Surrogate-model predictions

When substitutional Cu on the Ti sublattice paired with substitutional P on the O sublattice in anatase TiO2 (space group I41/amd) is calculated with surrogate HSE06 (remark: shallow levels aren't counted), the +6/+4 level, VBM-referenced is 1.16 eV.
When Ca on Ga's site next to Fe on Ga's site in zinc-blende GaSb (space group F-43m) is calculated with surrogate HSE06 (remark: shallow levels aren't counted), the -1/-2 charge-state transition energy above the VBM is 0.19 eV.
We ran surrogate HSE06 on the Nb_Al-Mn_i complex in theta-Al2O3 (space group C2/m) (remark: shallow levels aren't counted) and found that its +2/+1 level relative to the VBM is 3.37 eV.
When Br on C's site next to P on Si's site in 4H-SiC is calculated with surrogate HSE06 (remark: shallow levels aren't counted), the +2/+1 charge-state transition energy above the VBM is 2.26 eV.
We ran ML-predicted HSE06 on the N monovacancy adjacent to the N vacancy in wurtzite AlN (space group P63mc) (remark: shallow levels aren't counted) and found that its transition level above valence band (+1/0) is 3.74 eV.
We ran ML-estimated HSE06 on P on O's site next to a vacancy of O in monoclinic HfO2 (remark: shallow levels aren't counted) and found that its thermodynamic +7/+5 level above the valence band is 1.4 eV.
When substitutional molybdenum on the gallium sublattice next to a gallium vacancy in 3C-GaP is calculated with ML-HSE06 (remark: shallow levels aren't counted), the ε(-2/-3) − E_V is 2.07 eV.
We ran ML-HSE06 on the Cu_i defect next to As substituting for O in α-quartz SiO2 (remark: shallow levels aren't counted) and found that its ε(+2/+1) − E_V is 1.3 eV.